Estimated by a model fitted to DFT

Within ML-predicted hybrid DFT (HSE06), Nb on Hf's site next to Si on O's site in monoclinic HfO2 [P21/c] is found to have a binding energy Eb (Nb_{Hf}⁺ + Si_{O}⁴⁺ -> (Nb_{Hf}-Si_{O})⁵⁺, positive means attraction) of -0.39 eV.